| Compound | Symmetry | Case | Theory | Remark | Result |
|---|---|---|---|---|---|
| ZnAl₂TeSe₃ | I2₁3 | Te vacancy (V_Te), in the growth that favours it most | ML-r2SCAN+rVV10 with HSE06 band edges | further charges may be stable | E_f(q = +1, EF = E_VBM) 1.59 eV |
| KClF | I4/mmm | - | ML-r2SCAN + spin-orbit coupling | - | valence-band spin-splitting constant 0.0000 eV Å |
| BaCa2Bi2 | P-3m1 | - | ML-r2SCAN+rVV10 | - | largest phonon DOS gap 22 cm^-1 |
| Ga₄Br₃ | Pnnm | - | ML-r2SCAN+rVV10 | - | mh* along c 0.45 m_0 |